Properties predicted by machine learning for real and hypothetical materials (not calculations)

ML-r²SCAN run on ZnAl5MgRbO10 (No. 2) finished: hole effective mass = 6 m₀
ML-r²SCAN run on La2PdSiO6 (I4mm), (110) surface, from the bulk band edges finished: VBM depth below vacuum = 4.4 eV